ML-r2SCAN meta-GGA gives Ga2CuS4(221) surface (#111) an E_vac − E_F of 5.90 eV.

ML-r2SCAN meta-GGA predicts that an amorphous SiO2/HfO2 gate stack with 50% Ac–50% Mo oxide dipole layer (remark: a learned potential made the glass; this method failed a lab check; the HfO2 is largely crystalline) has a ΔV_th of -0.459 V.

ML-r2SCAN+rVV10 gives non-crystalline Ti24.7Si8.7O66.7 (remark: a learned potential made the glass) a mass density of 3.37 g/cc.

ML-r2SCAN with HSE06's shift gives non-crystalline Ti22.7Bi8.5W2.7O66.2 (remark: a learned potential made the glass; this method failed a lab check) an estimated Tauc band gap of 3.73 eV.